ML-r2SCAN meta-GGA predicts that Al2 Sb1 Tc9 (space group #123) has an elastic constant C33 of 368 GPa.